Machine-learning estimates (not first-principles results):

compound & functional & remark & W$_{ad}$ (capped at 2γ_metal) [J m⁻²] \\
\hline
Rh(001) on Si-ended RuSi(111) (caesium chloride structure) & ML-r2SCAN+rVV10 & this method failed a lab check & 4.57 \\
Ru (0001) on top of NiGe (111) & ML-r2SCAN+rVV10 & this method failed a lab check & 3.71 \\
TiAl (101) on top of β-gallia-type Ga$_2$O$_3$ (100) & ML-r2SCAN+rVV10 & this method failed a lab check & 1.34 \\
W (110) on top of Hf-terminated HfB$_2$ (0001) & ML-r2SCAN+rVV10 & this method failed a lab check & 5.4 \\
W(110) on VB(111) (CrB structure) & ML-r2SCAN+rVV10 & this method failed a lab check & 5.7 \\
Pd (111) on top of LaB$_6$ (111) & ML-r2SCAN+rVV10 & this method failed a lab check & 2.97 \\
Bi (0001) on top of LiGaO$_2$ (100) & ML-r2SCAN+rVV10 & this method failed a lab check & 0.59 \\
Ta (110) on top of B-terminated Mo$_2$B (001) & ML-r2SCAN+rVV10 & this method failed a lab check & 5.7 \\
TiN(001) on BaO(001) (rock salt structure) & ML-r2SCAN+rVV10 & this method failed a lab check & 0.79 \\
Rh (001) on top of PdSi (011) & ML-r2SCAN+rVV10 & this method failed a lab check & 4.46 \\
Be (0001) on top of RuO$_2$ (110) & ML-r2SCAN+rVV10 & this method failed a lab check & 3.07 \\
CoAl (110) on top of YF$_3$ (111) & ML-r2SCAN+rVV10 & this method failed a lab check & 0.64 \\
CuZn (110) on top of Li$_2$O (111) & ML-r2SCAN+rVV10 & this method failed a lab check & 0.53 \\
AgMg (110) on top of Zr-terminated ZrB$_2$ (0001) & ML-r2SCAN+rVV10 & this method failed a lab check & 2.19 \\
Pt(111) on N-ended TaN(0001) (tungsten carbide structure) & ML-r2SCAN+rVV10 & this method failed a lab check & 2.62 \\
Au(111) on Mo2B(101) (CuAl2 structure) & ML-r2SCAN+rVV10 & this method failed a lab check & 2.41 \\